These calculated values have been blurred a little, so none is exact

Task: estimate the approximate HSE06 result for Ga on Si's site next to a vacancy of C in 4H-SiC.
Answer: transition level above valence band (0/-1) 2.08 eV